Estimates, from a fitted model

compound | ML-estimated bandgap [eV]
NbGa0.3Nd0.7O4 is 4.19
NbAg₃S₄ is 2.44
Lu2MgMnO6 is 2.37
Ba4Fe3Mo2H12Cl2O10 (space group P-1) is 1.97
MnRhO₃ is 1.22
Li₃EuMnN₃ is 1.04
KYHgSe₃ is 2.41
KZn₄Bi₃In₂Te₁₂ is 0.90
Cs₂Sr₃(B₄O₇)₄ is 5.13
K2ErCuSe4 is 1.20
Al₁.₈Ni₀.₂SnF₆O (space group P2₁/c) is 4.80
Ho₂NCl₃ is 3.38
CuIn₀.₉₉Se₀.₉₉N₀.₉₉I₀.₀₁ is 0.93
Cs2MgSn3Te8 is 1.06
AgH is 2.02
KBi0.1Sb0.9 is 0.73